{"formula": "Al2Co2Fe2HfNb", "sg": "F-43m, no. 216", "xc": "ML-r²SCAN", "interband ε2 (2 eV)": 21.8}
{"formula": "AuCuGeSe3", "sg": "P4/nmm, no. 129", "xc": "ML-r2SCAN+rVV10", "interband ε2 (2 eV)": 9.5}